Estimates for ideal, clean interfaces

R-3m NaInSe2 (01-12) on Pmn2_1 Cu2HgSiS4 (010) by surrogate r2SCAN+rVV10 => work of separation (WoS) 0.27 J/m²
Pa-3 PtP2 (100) on P6_3/mmc MgMoN2 (10-12) by surrogate r2SCAN+rVV10 => work of separation (WoS) 2.12 J/m²